CoI2O6 [P-42m] | ML-r2SCAN+U | mean electron effective mass 1.8 electron masses
Na6Zn3Nb4 [P3m1] | ML-DFT (r2SCAN) | bulk modulus 25 GPa
lithium iron cobalt oxide (Li8FeCo3O9) [Cmc21, no. 36], Fe–Li antisite pair, charge: 0 | ML-DFT (r2SCAN) | energy to exchange two nearby atoms 0.7 eV
KCs4Sr4(AsO4)4F [I-4, no. 82] | ML-DFT (r2SCAN) | estimated band gap 4.7 eV
C6H6MgN8O4 [C2/c, no. 15] | ML-r2SCAN+rVV10 | mean electron effective mass 9 electron masses
amorphous NiCoB (atomic ratio Ni:Co:B = 81:8:11) | ML-DFT (r2SCAN) (remark: a learned potential made the glass) | formation energy 0.1 eV/atom
AlGaSb2(001)–Ni4B3 interface | ML-r2SCAN with HSE06 band edges (remark: this method failed a lab check) | electron barrier 0.5 eV
potassium barium tantalum oxide (KBaTaO4) [I4mm, no. 107] | ML-DFT (r2SCAN) | mean electron effective mass 0.5 electron masses
Na4Be3ZnAs4O16 [C2/c, no. 15] | ML-hybrid DFT (HSE06) | electronic permittivity 2.6
beryllium palladium oxide (Be2PdO3) [P42/mmc, no. 131] | ML-DFT (r2SCAN) | hole mass 1.3 m_e
calcium copper germanide (CaCu2Ge2) [I4/mmm, no. 139], (103) face | an ML model of the study of adsorption in HSE06+D4 (starting from r2SCAN's structures) | adsorption energy of CO by HSE06+D4 -0.8 eV
amorphous Hf–Ta–La–Si–O (10 at.% Hf, 9 at.% Ta, 8.7 at.% La, 5.7 at.% Si and 66.7 at.% O) | ML-r2SCAN+rVV10 (remark: a learned potential made the glass) | density 7.0 g/cm³
largely disordered Sc3Be on top of a-SiO2 | ML-DFT (r2SCAN) (remark: a learned potential made the glass) | unrelaxed work of separation 4.1 J/m²
RhCu [P4/mmm] | ML-DFT (r2SCAN) | bulk modulus 215 GPa
IrW on top of a-SiO2 | ML-DFT (r2SCAN) (remark: a learned potential made the glass) | unrelaxed work of separation 1.2 J/m²
ML TiS3/Co(0001) | ML-r2SCAN+rVV10 with HSE06 band edges (remark: this method failed a lab check) | electron barrier 0.1 eV